# ML estimates for real and hypothetical materials (not simulated directly)

Calculations on TaCr3Cu2P3 [P4/mmm] with ML-r2SCAN yield a shear modulus of 78 GPa.